Surrogate-model predictions

baddeleyite (ZrO2), tungsten at a zirconium site beside a Ti_Zr substitution | ML-estimated HSE06 (remark: shallow levels aren't counted) | location of ε(+1/0) above the valence band edge: 3.48 eV
polar orthorhombic HfO2, interstitially diffusing S in the 0 charge state | surrogate HSE06 | kinetic barrier to long-range diffusion: 0.91 eV
rutile GeO2, La on Ge's site next to Mg on Ge's site | ML-predicted HSE06 (remark: shallow levels aren't counted) | ε(-2/-3) above the valence band maximum: 2.17 eV
zinc-blende GaP, O_P substitutional defect as a nearest neighbour of one Be atom in place of a host Ga atom | ML-estimated HSE06 (remark: shallow levels aren't counted) | 0/-2 thermodynamic level (from VBM): 1.87 eV
β-Ga2O3, substitutional Te on the O site next to Na at a site normally held by Ga | estimated HSE06 | energy released by the reaction Na_Ga(-2) + Te_O(0) → Na_Ga–Te_O(-2): 0.45 eV
Ge-I, C_Ge-Te_Ge pair | ML-predicted HSE06 (remark: shallow levels aren't counted) | energy of the +2/+1 transition above the valence band top: 0.37 eV
3C-SiC [F-43m], germanium substituting for silicon paired with an In_Si substitution | estimated HSE06 (remark: shallow levels aren't counted) | position of the 0/-1 level above the VBM: 0.33 eV
In2O3 [Ia-3], migration of interstitial Sn, bixbyite, charge +2 | surrogate r2SCAN | migration barrier: 1.29 eV
cubic Y2O3 [Ia-3], nearest-neighbor pair of interstitial Fe and Be at an Y site | ML-HSE06 | binding energy of the -1 complex: 0.83 eV
β-Si3N4, Be on Si's site next to interstitial O | ML-predicted HSE06 | binding energy (positive if they attract) (Be_Si(0) + O_i(0) → Be_Si–O_i(0)): 1.7 eV
α-Al2O3, C in interstitial configuration in charge state 0 | estimated r2SCAN | migration barrier: 2.7 eV
zinc-blende BAs, 0 state of the Hf_B-V_B pair | surrogate r2SCAN | energy barrier for diffusion (excluding formation): 3.96 eV
wurtzite GaN, W on Ga's site next to interstitial Li | ML-HSE06 (remark: shallow levels aren't counted) | +3/+2 level relative to the VBM: 1.35 eV
diamond cubic Si [Fd-3m], complex of Te at a site normally held by Si and an interstitial Co atom at nearest-neighbour separation | ML-estimated HSE06 (remark: shallow levels aren't counted) | +3/+2 transition level relative to the CBM (downward): 1.01 eV
bulk 2H-MoS2, Li on Mo's site next to Se on S's site | surrogate HSE06 (remark: shallow levels aren't counted) | energy of the -1/-2 transition above the valence band top: 0.78 eV
zinc-blende InP, Ge on In's site next to Se on P's site | ML-predicted HSE06 | E_B (neutral): -0.37 eV
hexagonal La2O3 [P-3m1], pair made of a native O interstitial and vanadium at an interstitial site | ML-predicted DFT-HSE06 | binding energy (positive if they attract) (O_i(-2) + vanadium_i(-1) → O_i–vanadium_i(-3)): 0.24 eV
zircon-type HfSiO4, single C atom replacing Si and B substituting for Si on neighbouring sites | ML-predicted HSE06 (remark: shallow levels aren't counted) | ε(0/-1) − E_V: 1.65 eV
InGaZnO4 [P2/m], extra O atom between lattice sites and a single Y atom replacing In on neighbouring sites, an ordered alloy | ML-estimated HSE06 | binding energy of the +2 complex: 0.59 eV
Hf0.5Zr0.5O2 in hafnia's polar orthorhombic form, with Hf and Zr in alternate (001) planes, mobile interstitial Ca carrying total charge +2 | ML-estimated r2SCAN | migration barrier: 2.17 eV
zinc-blende SiGe [F-43m], vacant Si site paired with a K_i interstitial, an ordered alloy | ML-HSE06 (remark: shallow levels aren't counted) | (0/-1) level measured from the valence band maximum: 0.4 eV
w-AlN, Ga on Al's site next to Se on N's site | estimated HSE06 (remark: shallow levels aren't counted) | energy of the 0/-1 transition below the conduction band bottom: 0.15 eV
LaAlO3 [R-3c], Fe in interstitial configuration in charge state +3, rhombohedral | surrogate r2SCAN | activation energy for migration: 2.04 eV
wurtzite ZnO, Ga in place of one Zn atom beside C replacing an O atom | estimated HSE06 | binding energy of the pair in charge state +3: -0.95 eV
alpha-quartz SiO2 [P3221], 1NN complex of Zr on the Si sublattice with Sc at a site normally held by Si | surrogate HSE06 | binding energy of the pair in charge state 0: 0.32 eV
anatase TiO2, Lu at a Ti site beside substitutional La on the Ti sublattice | surrogate HSE06 | binding energy for La_Ti(+1) + Lu_Ti(+1) → La_Ti–Lu_Ti(+2): 0.27 eV
zinc-blende GaAs [F-43m], single P atom replacing Ga adjacent to a single In atom replacing Ga | ML-estimated HSE06 | association energy for In_Ga(0) + P_Ga(+1) → In_Ga–P_Ga(+1): 0.08 eV
cubic BN, nearest-neighbor pair of substitutional Mg on the B sublattice and F on the N site | ML-estimated HSE06 | charge-conserving binding energy for F_N(+2) + Mg_B(-1) → F_N–Mg_B(+1): 3.3 eV
rutile SnO2, interstitial C atom in the first coordination shell of S at a site normally held by O | surrogate HSE06 | binding energy in the neutral charge state: 0.39 eV